Approximate values from a learned model for real and hypothetical materials (not simulated directly):

When an orthorhombic RuB2(110) contact to tetragonal CuGaTe2(110) is calculated with ML-r2SCAN+rVV10 with HSE06 band edges (remark: this method failed a lab check), the Schottky barrier to the conduction band is 0.55 eV.
We ran ML-r2SCAN+rVV10 with HSE06 band edges on a hexagonal Tl(10-10) contact to cubic InP(110) (remark: this method failed a lab check) and found that its Schottky barrier to the conduction band is 0.49 eV.
We ran ML-r2SCAN+rVV10 with HSE06 band edges on Pm-3m TbHg(111) on F-43m InSb(111)A (remark: this method failed a lab check; 4f levels left out) and found that its Schottky barrier to the conduction band is -0.17 eV.
We ran ML-r2SCAN+rVV10 with HSE06 band edges on an orthorhombic Cu3Sn(001) contact to orthorhombic LaYO3(001), coincidence cell 3 (remark: this method failed a lab check) and found that its Schottky barrier to the conduction band is 3.35 eV.
When a tetragonal Ta2B(101) contact to monoclinic Ba3As14(010) is calculated with ML-r2SCAN+rVV10 with HSE06 band edges (remark: this method failed a lab check), the Schottky barrier to the conduction band is 0.99 eV.
We ran ML-r2SCAN+rVV10 with HSE06 band edges on a cubic HoHg(100) contact to rhombohedral Bi2Te3(0001) (remark: this method failed a lab check; 4f levels left out) and found that its Schottky barrier to the conduction band is -0.63 eV.
When Imm2 Cu2SnTe3(010) on P-6m2 InSe(0001) is calculated with ML-r2SCAN+rVV10 with HSE06 band edges (remark: this method failed a lab check), the Schottky barrier to the conduction band is 0.08 eV.
We ran ML-r2SCAN+rVV10 with HSE06 band edges on a hexagonal HfB2(10-11) contact to orthorhombic SrCaSi(101), coincidence cell 3 (remark: this method failed a lab check) and found that its Schottky barrier to the conduction band is 0.25 eV.